{"compound": "Ge2As2Se5", "space_group": "P-3m1", "system": "interstitial S", "method": "an ML model of the study of a defect (r²SCAN+rVV10, against HSE06's band edges)", "remark": "further charges may be stable", "defect formation energy at mid-gap under the most favorable growth conditions [eV]": 1.1}
{"compound": "intermetallic BaLa2Au8Pb3", "space_group": "R3, #146", "method": "ML-r²SCAN", "E_f [eV/atom]": -0.6}
{"compound": "In0.5625Ga0.4375As/In0.9375Al0.0625As on InAs0.6875P0.3125(001)", "method": "ML-HSE06 + spin-orbit coupling", "remark": "this method failed a lab check", "conduction-band edge of In0.9375Al0.0625As above that of In0.5625Ga0.4375As [eV]": 0.0}
{"compound": "Al dissolved in Au at 600 K", "method": "ML-r²SCAN", "GB segregation free energy [eV]": -0.3}